ZnBe2Se3 (space group I-4m2)
functional: ML-r²SCAN
hole effective mass: 0.61 m₀